Crystal  Symmetry  Case  Theory  Remark  E(1+/0) - E_VBM [eV]
Ga19Sb15P4  R3  interstitial P  ML-HSE06  further charges may be stable  0.1
TbAs3Se6  #11  Sr_As center  ML-r2SCAN+rVV10 with HSE06 band edges  further charges may be stable; 4f levels left out  0.1